The numbers that follow are not calculations or measurements: all are machine-learned estimates of what the specified method would give. Some random noise has been added.

With the ML-estimated r2SCAN functional, the interfacial work of separation for a layer of Mo(110) on a substrate of TiO2-ended SrTiO3(001) (cubic perovskite structure) with 8.2 atoms of Cl per square nanometre sandwiched between them (remark: not checked against measurements) works out to about 0.1 J/m2.
With the ML-estimated r2SCAN functional, the interfacial work of separation for Ag(111) in contact with B-type pentoxide-type Ta2O5(100) across an interface containing S at an areal density of 6.6 nm^-2 (remark: not checked against measurements) works out to 0.0 J/m2.
Property: interfacial work of separation (both surfaces relaxed, impurity retained by the one that binds it more strongly); system: the Sn(100)/FeB-type HfSi(210) interface with F at a coverage of 1.00 ML (remark: not checked against measurements); ML-estimated r2SCAN value: 0.29 J/m2.
Method: ML-estimated r2SCAN+rVV10; property: work of separation (relaxed, with the impurity staying on whichever surface gives the lower energy); structure: the interface between Al(001) and C49-type HfSi2(111) containing 3.9e14 atoms/cm² of C (remark: this method has passed no lab check, and failed one on pairs that react); value: 1.6 J/m2.
ML-estimated r2SCAN relaxed separation work for the interface between Ta(110) and AlN(11-20) (wurtzite structure) containing an amount of S equivalent to 0.55 ML (remark: not checked against measurements): 0.3 J/m².
Using ML-estimated r2SCAN+rVV10, we find that the impurity-modified work of separation for the Ru(0001)-on-PbO(001) (litharge structure) interface carrying 5.3 atoms of Cl per square nanometre (remark: this method failed a lab check: a work of adhesion's change between two substrates) is 0.40 J/m².
Within the ML-estimated r2SCAN+rVV10 approximation, the work of adhesion (energy per area to part the interface into relaxed surfaces, leaving the impurity where the energy is lower) for Co(0001) deposited over H impurities at 8.3e14 cm⁻² on X2 oxyorthosilicate-type Y2SiO5(001) (remark: this method failed a lab check: a work of adhesion's change between two substrates) takes the value 0.71 J/m².
System: the Pd(111)/ζ-Fe2N-type Mo2C(101) interface after the addition of an amount of S equivalent to 3/4 ML (remark: this method has passed no lab check, and failed one on pairs that react); functional: ML-estimated r2SCAN+rVV10; work of adhesion (energy per area to part the interface into relaxed surfaces, leaving the impurity where the energy is lower): about 2.0 J/m².
Our ML-estimated r2SCAN+rVV10 estimate of the interfacial work of separation for the Au(001)-on-CrB-type TaB(101) interface carrying C at 0.56 monolayer coverage (remark: this method has passed no lab check, and failed one on pairs that react) is 1.94 J/m2.
